InLa3N4 (space group Pm-3m, no. 221), neutral nitrogen monovacancy, N-rich by ML-r2SCAN → change in total magnetic moment 0.01 Bohr magnetons
LiMn2TiSe6 (space group P-3m1), neutral Li vacancy, Li-rich by ML-r2SCAN+rVV10 → change in total magnetic moment -1.33 Bohr magnetons